Estimates from a network trained on simulations for known or invented materials.

melt-quenched amorphous Hf0.64Zr0.26Mg0.1O1.9 was studied in ML-DFT-r2SCAN (remark: a learned potential made the glass), where its static dielectric constant equals 20.1. melt-quenched amorphous Al0.76Ba0.24O1.38 was studied in ML-DFT-r2SCAN (remark: a learned potential made the glass), where its static dielectric constant equals 9.8. melt-quenched amorphous Si0.71P0.14Mg0.15O1.92 was studied in ML-DFT-r2SCAN (remark: a learned potential made the glass), where its static dielectric constant equals 4.51. Within ML-DFT-r2SCAN, amorphous Ga53Mo32Si12Ge3 oxide (remark: a learned potential made the glass) is found to have a static dielectric constant of 9.2.